Machine-learning estimates, not calculations

| formula | functional | remark | work of separation [J/m²] |
|---|---|---|---|
| PrH2(110) (Fm-3m)/CuInS2(110) (I-42d) stack | ML-predicted r²SCAN+rVV10 | this method failed a lab check: work of separation | 1.67 |
| V2B3(111) (Cmcm)/MnSb(10-11) (P63/mmc) stack | ML-predicted r²SCAN+rVV10 | - | 2.67 |
| PtCoO2(0001) (R-3m)/SrCO3(100) (Pnma) stack | ML-predicted r²SCAN+rVV10 | this method failed a lab check: work of separation | 1.66 |
| ScRh3(100) (Pm-3m)/Sc2C(0001) (P-3m1) stack | ML-predicted r²SCAN+rVV10 | - | 4.6 |
| TiAl(001) (P4/mmm)/NiAl(110) (Pm-3m) stack | ML-predicted r²SCAN+rVV10 | - | 4.06 |
| Fm-3m Pt(110) on Cmc21 Bi2SiO5(110) | ML-predicted r²SCAN+rVV10 | this method failed a lab check: work of separation | 1.4 |
| MoS2(0001) (P63/mmc)/MgRh2O4(100) (Fd-3m) stack | ML-predicted r²SCAN+rVV10 | - | 0.69 |
| MgAg(110) (Pm-3m)/OsSb2(110) (Pnnm) stack | ML-predicted r²SCAN+rVV10 | this method failed a lab check: work of separation | 1.59 |
| P42/mnm IrO2(110) on Pm-3m YZn(100) | ML-predicted r²SCAN+rVV10 | - | 5.7 |
| RbLaO2(0001) (R-3m)/Rb2SnCl6(111) (Fm-3m) stack | ML-predicted r²SCAN+rVV10 | - | 0.34 |
| P3121 IrGe4(10-10) on I4/mcm SrS2(100) | ML-predicted r²SCAN+rVV10 | this method failed a lab check: work of separation | 1.11 |
| YSb(100) (Fm-3m)/Ir(111) (Fm-3m) stack | ML-predicted r²SCAN+rVV10 | - | 2.82 |
| PdSi(101) (Pnma)/CaMg2Sb2(0001) (P-3m1) stack | ML-predicted r²SCAN+rVV10 | this method failed a lab check: work of separation | 1.49 |
| R-3m Bi(0001) on P6/mmm MgB2(10-11) | ML-predicted r²SCAN+rVV10 | - | 0.75 |
| Pm-3m ScAl3(111) on Cmcm CrB(010) | ML-predicted r²SCAN+rVV10 | - | 4.03 |
| Mg(0001) on Ni2Si(101) (Co2Si structure) | ML-predicted r²SCAN+rVV10 | this method has passed no lab check, and failed one on pairs that react | 2.52 |
| Im-3m V(110) on Ccce AuSn4(010) | ML-predicted r²SCAN+rVV10 | - | 2.89 |
| OsSb2(110) (Pnnm)/BaF2(110) (Fm-3m) stack | ML-predicted r²SCAN+rVV10 | - | 0.35 |
| RhTe(10-11) (P63/mmc)/WSe2(0001) (P63/mmc) stack | ML-predicted r²SCAN+rVV10 | this method failed a lab check: work of separation | 0.65 |
| Ni3S2(10-11) (R32)/AlAs(100) (F-43m) stack | ML-predicted r²SCAN+rVV10 | this method failed a lab check: work of separation | 1.52 |
| HgIn(01-12) (R-3m)/Sr2NI(10-14) (R-3m) stack | ML-predicted r²SCAN+rVV10 | this method failed a lab check: work of separation | 0.83 |
| Pm-3m SmRh(111) on Fm-3m TbTe(100) | ML-predicted r²SCAN+rVV10 | - | 1.66 |
| BaTiO3(210) (P4mm)/KTbS2(10-14) (R-3m) stack | ML-predicted r²SCAN+rVV10 | - | 1.28 |
| P4/mmm MnIr(110) on Cmcm YGe3(010) | ML-predicted r²SCAN+rVV10 | - | 3.65 |